Estimates for ideal, clean interfaces

I4/mmm SnF4(001) on Pnma CaZrO3(010)
functional: surrogate r²SCAN+rVV10
ideal work of separation: 0.78 J/m2

I41md NbAs(001) on P63/mmc Ti2InN(0001)
functional: surrogate r²SCAN+rVV10
ideal work of separation: 4.36 J/m2

cubic PbSe(100)/kesterite Cu2ZnGeTe4(001) interface
functional: surrogate r²SCAN+rVV10
ideal work of separation: 0.67 J/m2

cubic ScS(100)/orthorhombic AlGaN2(010) [wurtzite (10-10)] interface
functional: surrogate r²SCAN+rVV10
remark: this method failed a lab check: work of separation
ideal work of separation: 1.43 J/m2